Machine-learning estimates, not calculations

{"compound": "Pm-3m LaAlO3(110) on F-43m BN(110)", "method": "ML-estimated r²SCAN+rVV10", "work of interfacial separation [J m⁻²]": 1.87}
{"compound": "film of indium (001) on tungsten mononitride (10-12)", "method": "ML-estimated r²SCAN+rVV10", "work of interfacial separation [J m⁻²]": 2.66}
{"compound": "film of iron (111) on calcium magnesium nitride (0001)", "method": "ML-estimated r²SCAN+rVV10", "remark": "this method failed a lab check: work of separation", "work of interfacial separation [J m⁻²]": 1.51}
{"compound": "film of PaIr3 (100) on lanthanum copper oxyselenide (101)", "method": "ML-estimated r²SCAN+rVV10", "remark": "this method failed a lab check: work of separation", "work of interfacial separation [J m⁻²]": 2.01}
{"compound": "film of platinum (100) on sodium phosphide (10-10)", "method": "ML-estimated r²SCAN+rVV10", "remark": "this method failed a lab check: work of separation", "work of interfacial separation [J m⁻²]": 2.01}
{"compound": "film of iridium oxide (110) on RuIn3 (001)", "method": "ML-estimated r²SCAN+rVV10", "remark": "this method failed a lab check: work of separation", "work of interfacial separation [J m⁻²]": 2.08}
{"compound": "nickel monoaluminide (110)/beryllium oxide (11−20) interface", "method": "ML-estimated r²SCAN+rVV10", "remark": "this method failed a lab check: a work of adhesion's change between two substrates", "work of separation (WoS) [J m⁻²]": 0.5}
{"compound": "Fd-3m CoCr2O4(100) on P4/nmm ThOSe(001)", "method": "ML-estimated r²SCAN+rVV10", "work of interfacial separation [J m⁻²]": 1.76}
{"compound": "film of lanthanum monosulfide (100) on pentavanadium trisilicide (100)", "method": "ML-estimated r²SCAN+rVV10", "work of interfacial separation [J m⁻²]": 2.2}
{"compound": "film of Cu3Au (100) on titanium silicon carbide (0001)", "method": "ML-estimated r²SCAN+rVV10", "work of interfacial separation [J m⁻²]": 4.42}
{"compound": "platinum (111)/hafnium germanate (001) interface", "method": "ML-estimated r²SCAN+rVV10", "remark": "this method failed a lab check: a work of adhesion's change between two substrates", "work of separation (WoS) [J m⁻²]": 1.06}
{"compound": "Pm-3m Ti3AlC(100) on P63mc MoN(10-10)", "method": "ML-estimated r²SCAN+rVV10", "work of interfacial separation [J m⁻²]": 4.61}
{"compound": "Rh(111) on ZnTiO3(0001) (ilmenite structure)", "method": "ML-estimated r²SCAN+rVV10", "remark": "this method failed a lab check: a work of adhesion's change between two substrates", "work of separation (WoS) [J m⁻²]": 1.39}
{"compound": "film of diiridium phosphide (111) on gadolinium aluminate (110)", "method": "ML-estimated r²SCAN+rVV10", "remark": "this method failed a lab check: work of separation", "work of interfacial separation [J m⁻²]": 1.21}
{"compound": "film of Ga4GeO8 (001) on Cu2SiS3 (010)", "method": "ML-estimated r²SCAN+rVV10", "work of interfacial separation [J m⁻²]": 0.94}
{"compound": "film of silicon carbide (100) (F-43m) on silver bromide (100)", "method": "ML-estimated r²SCAN+rVV10", "work of interfacial separation [J m⁻²]": 2}
{"compound": "F-43m ZnS(110) on C2/m BaBiO3(010)", "method": "ML-estimated r²SCAN+rVV10", "work of interfacial separation [J m⁻²]": 0.87}
{"compound": "film of beryllium sulfide (110) on cubic zinc sulfide (110)", "method": "ML-estimated r²SCAN+rVV10", "work of interfacial separation [J m⁻²]": 0.2}
{"compound": "Sn(100) on Sr-ended SrZrO3(010) (orthorhombic perovskite structure)", "method": "ML-estimated r²SCAN+rVV10", "remark": "this method failed a lab check: a work of adhesion's change between two substrates", "work of separation (WoS) [J m⁻²]": 0.73}
{"compound": "film of terbium arsenide (100) on aluminum (111)", "method": "ML-estimated r²SCAN+rVV10", "work of interfacial separation [J m⁻²]": 1.16}
{"compound": "film of niobium carbide (100) on potassium bromide (110)", "method": "ML-estimated r²SCAN+rVV10", "remark": "this method failed a lab check: work of separation", "work of interfacial separation [J m⁻²]": 0.43}
{"compound": "film of silica (101) (P4_12_12) on iron diselenide (001)", "method": "ML-estimated r²SCAN+rVV10", "work of interfacial separation [J m⁻²]": 1.27}
{"compound": "film of ruthenium dioxide (110) on Zr5Te4 (110)", "method": "ML-estimated r²SCAN+rVV10", "work of interfacial separation [J m⁻²]": 2.43}
{"compound": "film of copper tantalum telluride (100) on lithium zinc phosphide (110)", "method": "ML-estimated r²SCAN+rVV10", "work of interfacial separation [J m⁻²]": 0.67}